Source of all values: a machine-learned model estimating the named method's output, not calculations or measurements. Some random noise has been added.

We report the surrogate DFT-HSE06 E_bind (positive = bound) for neutral pair from neutral constituents for a pair made of a substitutional Hf atom and a F interstitial in diamond cubic silicon (Fd-3m) as 1.9 eV.
Modelling the interface between Os (0001) and rutile-type GeO2 (110) containing Al at a coverage of 0.42 ML (remark: not checked against measurements) with surrogate DFT-r2SCAN, one finds that the relaxed work of separation (cost per unit area of detaching the film, with the impurity on the more favourable face) is 1.4 J/m2.
With exchange and correlation described by surrogate DFT-HSE06, the binding energy (positive if they attract) (between neutral defects) for the Zr_Si-Sn_Ge associate in zincblende SiGe (compositionally ordered alloy) is 0.5 eV.
When substitutional Mg on the Si site at an interface site in the V4As3/Si (111) stack (remark: an idealized interface) is treated with surrogate DFT-r2SCAN, the segregation energy (minimum dopant energy over interface sites minus its energy within the semiconductor) is -2.0 eV.
Next is Al on a host lattice site at the Si (110) face beneath a layer of IrSi (MnP type) (remark: an idealized interface), where surrogate DFT-r2SCAN puts the interface segregation energy at -1.7 eV.
For a system consisting of a Ta–Nb defect pair (Taᵢ–Nb_Si) in diamond cubic silicon, the surrogate DFT-HSE06 complex binding energy (> 0 is attractive) for neutral defects is 1.70 eV.
The value we adopt for the surrogate DFT-HSE06 binding energy E$_{b}$ (neutral pair from neutral constituents, isolated defects minus complex) of a vacancy of Sr next to Mg on Ti's site in tetragonal SrTiO3 (I4/mcm) is about -1.4 eV.
In surrogate DFT-HSE06, the interstitial trapping energy associated with one Nb atom in an interstitial position held at a dopant-vacancy complex of composition In2V in silicon-I (remark: all defects neutral) is 1.7 eV.
The surrogate DFT-HSE06 data give the pair binding energy (energy of the isolated neutral defects minus that of the neutral pair) for the nearest-neighbour pair of an adsorbed Pt atom and the O adatom in 1L-MoTe2 as 1.0 eV.
For the association energy for neutral pair from neutral constituents (positive if bound) of a substitutional Sb impurity next to an Al interstitial in silicon-I, surrogate DFT-HSE06 yields about -0.2 eV.
Here the relaxed work of separation (cost per unit area of detaching the film, with the impurity on the more favourable face) for Ni (001) on TiO2-ended SrTiO3 (001) with 1.2e15 C atoms per square centimetre trapped beneath the film (remark: not checked against measurements) is given by surrogate DFT-r2SCAN as 0.6 J/m2.
Next is a pair made of a Te substitutional on O and an interstitial Pd atom in alpha-aluminum(III) oxide (R-3c), where surrogate DFT-HSE06 puts the association energy (positive if bound) for neutral pair from neutral constituents at 1.1 eV.
The predicted complex binding energy (neutral defects, positive means attraction) for a Na atom occupying an In lattice site neighboring a Zr atom occupying an In lattice site in indium(III) phosphide (InP), using surrogate DFT-HSE06, is 1.87 eV.
Within surrogate DFT-HSE06, the association energy for neutral pair from neutral constituents (energy released on pairing) for Mo_i-C_i in beta-gallium oxide (No. 12) comes to 2.9 eV.
